The numbers that follow are not calculations or measurements: all are machine-learned estimates of what the specified method would give. Some random noise has been added.

If ML-predicted HSE06 is used for Ge (Fd-3m) containing the Ta interstitial attached to the As3V complex, the resulting capture energy (drop in energy on adding one neutral interstitial to the neutral cluster) is 2.8 eV.
ML-predicted HSE06 predicts the pairwise binding energy for a defect pair in La2O3 with the W_i defect next to an interstitial Cl atom (remark: all defects neutral) to be 3.3 eV.
Note on F substituting for O and the S interstitial side by side in wurtzite ZnO: defect binding energy (pair and separate parts all uncharged, positive means bound) with ML-predicted HSE06 is about 1.6 eV.
Going by ML-predicted HSE06, the binding energy (energy released when two neutral defects form a neutral pair) for an interstitial Mn atom directly beside Cu at an interstitial site in Hf0.5Zr0.5O2 in hafnia's polar orthorhombic form, with Hf and Zr in alternate (001) planes should be about 0.6 eV.
